In0.1875Ga0.8125As0.3125Sb0.6875/AlSb0.75As0.25 heterojunction, strained to GaSb (001) by ML-HSE06+SOC (remark: this method failed a lab check) => valence band step from the second layer to the first layer 0.43 eV